Estimates for ideal, clean interfaces

ML-estimated r2SCAN+rVV10 predicts that I4/mcm Nb5Si3(100) on I41md NbP(001) has an ideal work of separation (W_sep) of 4.34 J/m².
ML-estimated r2SCAN+rVV10 gives rhombohedral titanium(III) oxide (11-20) grown on monoclinic zinc pyrovanadate (111) (remark: this method failed a lab check: work of separation) an ideal work of separation (W_sep) of 2.26 J/m².